At the ML-r2SCAN+rVV10 level, Ag(001) deposited on CoSi(110) (remark: this method failed a lab check) shows a work of separation of 2.1 J/m².

According to ML-r2SCAN+rVV10 with HSE06 band edges, a cubic LiH(100)/cubic MgSe2(100) heterostructure has a valence offset (film less substrate) of 0.2 eV.